crystal & space group & functional & polaron-renormalized hole effective mass [m_0] \\
\hline
Zn2MgWN4 & Pmn21, no. 31 & ML-r2SCAN meta-GGA & 1.99 \\
BaSr3Ca2H12 & P-1, no. 2 & ML-r2SCAN meta-GGA & 2.57 \\
HgMg7Se8 & P21212, no. 18 & ML-r2SCAN meta-GGA & 2.02 \\
CaSnTeO6 & P-31c & ML-r2SCAN meta-GGA & 14.2 \\
GaGe2Si4As & R3m, no. 160 & ML-r2SCAN meta-GGA & 0.271 \\
KNd2NbSe6 & C2/m, no. 12 & ML-r2SCAN meta-GGA & 0.93 \\
TlCAsS & R3m & ML-r2SCAN meta-GGA & 0.94 \\
TlErS2 & R-3m, no. 166 & ML-r2SCAN+rVV10 and r2SCAN & 0.46 \\
WSO6 & Amm2, no. 38 & ML-r2SCAN meta-GGA & 10.9 \\
Sr2O3 & I41/amd, no. 141 & ML-r2SCAN meta-GGA & 10.7 \\
BeGa2Se4 & I-42m, no. 121 & ML-r2SCAN+rVV10 and r2SCAN & 0.76 \\
SnAs8Pb7O32F8 & Cmcm, no. 63 & ML-r2SCAN meta-GGA & 7.7 \\
KNd2HO3 & R-3 & ML-r2SCAN meta-GGA & 8.7 \\
Nb3BrI7 & P3m1, no. 156 & ML-r2SCAN+rVV10 and r2SCAN & 4.2 \\
Li3MgScSe4 & P-43m & ML-r2SCAN meta-GGA & 3.47 \\
Sr4Si5Ge5O23 & P-1, no. 2 & ML-r2SCAN meta-GGA & 12.2 \\
HfNiGe & F-43m, no. 216 & ML-r2SCAN meta-GGA & 0.74 \\
Y3Ga2B3O12 & Ia-3d, no. 230 & ML-r2SCAN meta-GGA & 12.3 \\
AgBSiS4 & I-4, no. 82 & ML-r2SCAN meta-GGA & 1.75 \\
CaYCuSe3 & Cmcm, no. 63 & ML-r2SCAN meta-GGA & 1.02 \\
Zn3In3Ga4Ag9S18 & I-4 & ML-r2SCAN meta-GGA & 1.00 \\
Ag2TeW4I4O13 & P21/c & ML-r2SCAN meta-GGA & 2.61 \\
Sr8Al8Zn3CdSb4P12 & C2/m, no. 12 & ML-r2SCAN meta-GGA & 0.54 \\
Ca2ZnSe3 & P-3m1 & ML-r2SCAN meta-GGA & 0.98 \\